According to ML-r2SCAN+rVV10, the (0001) NaLi2NpCl6 surface (No. 146) has a surface energy γ of 0.28 J m-2. At the ML-r2SCAN+rVV10 level, phosphorus hafnium oxide glass (Hf/(P+Hf) = 0.19) (remark: a learned potential made the glass) shows a material density of 3.42 g/cm3.